Surrogate-model predictions for possibly hypothetical materials.

Crystal, Symmetry, Functional, Formation energy [eV/atom]
Ti4Zn3, "I-43d, No. 220", ML-DFT-r2SCAN, -0.17
Mg14Cr2Sn17N34, P1, ML-DFT-r2SCAN, -0.43